According to ML-r2SCAN+rVV10, BaAl5ZnNiSb6P [P3m1] has a predicted SOC-corrected band gap of 0.01 eV. At the ML-r2SCAN level, SrCrCoPdP3 [R3m] shows a predicted SOC-corrected band gap of 0.01 eV. According to ML-HSE06, C10H10F2N2O2 [P21] has a predicted SOC-corrected band gap of 4.61 eV. At the ML-r2SCAN level, Sr2Lu2Al3Pd3Au2 [P-62m] shows a predicted SOC-corrected band gap of 0.00 eV. According to ML-r2SCAN, Ag2Pt6GaNi [R-3m] has a predicted SOC-corrected band gap of 0.00 eV. At the ML-r2SCAN level, PdPt4MgGe [P4/mmm] shows a predicted SOC-corrected band gap of 0.00 eV. According to ML-r2SCAN, RbV2SnPO10 [R-3m] has a predicted SOC-corrected band gap of 3.38 eV. At the ML-HSE06 level, Mn7Cr3S10 [P42/mnm] shows a predicted SOC-corrected band gap of 0.79 eV. According to ML-r2SCAN+rVV10, RuTa2S6 [C2/m] has a predicted SOC-corrected band gap of 0.06 eV. At the ML-HSE06 level, Ag2PtBr8 [C2/m] shows a predicted SOC-corrected band gap of 1.70 eV. At the ML-HSE06 level, KPbIF2 [I4/mcm] shows a predicted SOC-corrected band gap of 3.14 eV. According to ML-HSE06, C10H10N4O2S2 [P-1] has a predicted SOC-corrected band gap of 3.86 eV.